Neural-network predictions for real and hypothetical materials:

La12Ga9Sn4Rh5 (P-62c)
functional: ML-DFT (r2SCAN)
energy width ΔE of the hyperbolic window: 0.000 eV

Ge₃La₂SnSr₆ (P4/mbm)
functional: ML-DFT (r2SCAN)
vibrational free energy F_vib at T = 1000 K: -526 meV atom⁻¹

CrHfMg₃O₁₄S₂ (Cmmm)
functional: ML-r2SCAN+U+rVV10
min(E_non-FM) − EFM: -2 meV per magnetic atom

BiCsO₂ (C2/c)
functional: ML-DFT (r2SCAN)
band center of the strongest IR absorption: 294 cm^-1